The tabulated ML-estimated band gap of La$_2$ZrS$_{4.7}$O$_{0.3}$ is 2.00 eV.